# Properties predicted by machine learning for materials that may not exist (not calculations)

triclinic Ta(TiO3)(SO4) [P-1] by ML-r²SCAN+U+rVV10 → estimated bandgap 1.46 eV
junction between NaSbO3 and BaxCa1−xHfO3 (x = 0.5) grown on KTaO3(001) by an ML model of a dielectric-dependent hybrid+SOC (remark: this method failed a lab check) → valence band offset ΔEv (positive if lower in Ba0.5Ca0.5HfO3) -0.28 eV
β-Al0.25In0.25Ga1.5O3/β-Al1.25In0.5Ga0.25O3 on β-Al0.75In0.5Ga0.75O3(001) by an ML model of a dielectric-dependent hybrid+SOC (remark: this method failed a lab check) → conduction band offset ΔEc (positive if lower in β-Al0.25In0.25Ga1.5O3) 0.44 eV
monoclinic lead oxide PbO [C2/m], (10-1)-oriented surface by ML-r²SCAN → E_surf 0.08 J/m²
AlGaN2(000-1)–HfNi2Ga interface by ML-r²SCAN → energy per unit interface area 0.52 J/m²
Ba3Ca [P2/m], (111) surface by ML-r²SCAN → Ead of F using r²SCAN -3.14 eV
orthorhombic potassium calcium aluminum fluoride KCaAl2F9 [C2221] by ML-r²SCAN → effective mass of electrons 0.59 m₀
Re-terminated rhenium diboride-type ReB2(0001)–AgMg(110) interface by ML-r²SCAN+rVV10 (remark: this method failed a lab check) → interface separation energy 2.95 J/m²